* orthorhombic RbCu2Br3 [Cmcm, orthorhombic]: ML-r2SCAN+rVV10 hole mass 4.5 m₀
* tetragonal tellurium dioxide (101)/orthorhombic perovskite barium titanate (100) heterojunction: ML-r2SCAN+rVV10 with HSE06 band edges VBO (film − the substrate) 0.25 eV
* interface between silver and 3C-SiC(100): ML-r2SCAN with HSE06 band edges (remark: this method failed a lab check) φBn 0.50 eV
* face-centered cubic gold(111) contact on tetragonal strontium orthotitanate (110): ML-r2SCAN+rVV10 with HSE06 band edges (remark: this method failed a lab check) φBn 0.93 eV
* monoclinic C4H6CoO6 [P2_1/c, monoclinic]: ML-r2SCAN+U+rVV10 (remark: without LO-TO splitting) highest optical phonon frequency at Γ 3336 cm-1
* tetragonal Cu2CdSiTe4(001)/cubic cesium auride (110) heterojunction, fit 3: ML-r2SCAN+rVV10 with HSE06 band edges VBO (film − the substrate) -0.12 eV
* P0.69Sr0.22Si0.06Lu0.03O2.11 glass: ML-r2SCAN+rVV10 (remark: a learned potential made the glass) dens. 3.12 g/cm3
* orthorhombic silver copper sulfide (110)/monoclinic Ga4GeO8(001) heterojunction: ML-r2SCAN+rVV10 with HSE06 band edges VBO (film − the substrate) 3.45 eV
* cubic MnGaFe [F-43m, cubic]: ML-PBEsol resistivity ρ at 300 K 35.3 micro-ohm cm
* monoclinic Ba4In3BSb2O15 [P2_1/c, monoclinic]: ML-r2SCAN εs 15.6
* tetragonal NdScSn [I4/mmm, tetragonal]: ML-r2SCAN formation energy from the elements -0.77 eV atom⁻¹
* orthorhombic BiSc2AlTe5 [Imm2, orthorhombic]: ML-r2SCAN+rVV10 formation energy from the elements -0.92 eV atom⁻¹